Estimated by a model fitted to DFT

At the estimated r²SCAN+rVV10 level, I41md NbAs(103) on Im-3m W(110) shows a work of separation of 3.6 J/m². At the estimated r²SCAN+rVV10 level, the orthorhombic PtGe2 (010)/tetragonal AgAlS2 (103) interface (remark: this method failed a lab check: work of separation) shows a work of separation of 0.8 J/m². At the estimated r²SCAN+rVV10 level, I41/amd TiO2(101) on Cmc21 K2Se3(100) shows a work of separation of 0.5 J/m². At the estimated r²SCAN+rVV10 level, the orthorhombic CaZrO3 (100)/cubic Cu3TaSe4 (110) interface shows a work of separation of 0.9 J/m². At the estimated r²SCAN+rVV10 level, P63/mmc Ti3AlC2(0001) on Pca21 ZrO2(100) (remark: this method failed a lab check: work of separation) shows a work of separation of 3.3 J/m². According to estimated r²SCAN+rVV10, Fe (110) deposited on Sn-terminated CaSnO3 (010) (orthorhombic perovskite structure) (remark: this method failed a lab check: a work of adhesion's change between two substrates) has a work of separation of 2.4 J/m². At the estimated r²SCAN+rVV10 level, the cubic ZnSe (110)/hexagonal perovskite Ba5Ta4O15 (0001) interface shows a work of separation of 0.3 J/m². At the estimated r²SCAN+rVV10 level, the cubic SrPd2 (111)/cubic Ca (110) interface shows a work of separation of 1.8 J/m². At the estimated r²SCAN+rVV10 level, the cubic LuMg (100)/hexagonal Cd (10-11) interface shows a work of separation of 2.4 J/m². According to estimated r²SCAN+rVV10, Cmcm ScSi(010) on Pnnm RuAs2(001) (remark: this method failed a lab check: work of separation) has a work of separation of 2.6 J/m². According to estimated r²SCAN+rVV10, the cubic Fe (110)/orthorhombic InS (100) interface (remark: this method failed a lab check: work of separation) has a work of separation of 2.3 J/m². According to estimated r²SCAN+rVV10, the γ′-Cu3Al (001)/hexagonal Sr (10-11) interface has a work of separation of 1.9 J/m². According to estimated r²SCAN+rVV10, the tetragonal Ag2BaGeS4 (110)/trigonal AgScSe2 (10-12) interface has a work of separation of 0.9 J/m². At the estimated r²SCAN+rVV10 level, the rhombohedral PdCoO2 (0001)/cubic CaS (100) interface (remark: this method failed a lab check: work of separation) shows a work of separation of 2 J/m². At the estimated r²SCAN+rVV10 level, the hexagonal Nb2GaC (0001)/tetragonal Mo3B2 (100) interface shows a work of separation of 5.4 J/m². At the estimated r²SCAN+rVV10 level, Fm-3m Al(100) on I41md NbP(001) shows a work of separation of 3.6 J/m². According to estimated r²SCAN+rVV10, the hcp Er (10-10)/orthorhombic BaAg2 (011) interface has a work of separation of 1.5 J/m². At the estimated r²SCAN+rVV10 level, CuAu (101) deposited on TaN-terminated TaN (11−21) (ε-TaN structure) (remark: this method has passed no lab check, and failed one on pairs that react) shows a work of separation of 2.5 J/m². According to estimated r²SCAN+rVV10, the cubic Nb3Ge (111)/hexagonal Sr (10-10) interface has a work of separation of 1.9 J/m². According to estimated r²SCAN+rVV10, I4/mcm TlInTe2(110) on I4/mmm BaO2(110) has a work of separation of 0.4 J/m². According to estimated r²SCAN+rVV10, the trigonal Ta2C (0001)/fcc Co (110) interface has a work of separation of 4.7 J/m². At the estimated r²SCAN+rVV10 level, the orthorhombic GeS (100)/scheelite-type CaZnF4 (112) interface shows a work of separation of 0.3 J/m². According to estimated r²SCAN+rVV10, the B2 HoRh (110)/cubic Ca (111) interface has a work of separation of 1.7 J/m². At the estimated r²SCAN+rVV10 level, the cubic Fe4N (100)/fcc Pt (100) interface shows a work of separation of 6.4 J/m². According to estimated r²SCAN+rVV10, the orthorhombic NbB (010)/orthorhombic YSi (111) interface has a work of separation of 3.4 J/m². According to estimated r²SCAN+rVV10, P63/mmc Ta3AlC2(0001) on P6/mmm LaZn5(0001) has a work of separation of 4.1 J/m². At the estimated r²SCAN+rVV10 level, the hexagonal Cd (0001)/hcp Er (10-10) interface shows a work of separation of 2 J/m². At the estimated r²SCAN+rVV10 level, the tetragonal K2PtCl4 (001)/rock-salt KI (100) interface shows a work of separation of 0.2 J/m². At the estimated r²SCAN+rVV10 level, the cubic ScPt (110)/WC-type MoP (10-10) interface shows a work of separation of 3.1 J/m². According to estimated r²SCAN+rVV10, P-3m1 HfTe2(0001) on P63mc CdS(10-10) (remark: this method failed a lab check: work of separation) has a work of separation of 0.3 J/m². At the estimated r²SCAN+rVV10 level, the MAX-phase Ti2GaN (0001)/α-MoB (001) interface shows a work of separation of 5.4 J/m². At the estimated r²SCAN+rVV10 level, the monoclinic BiSe2 (10-1)/tetragonal AuI (001) interface shows a work of separation of 0.2 J/m².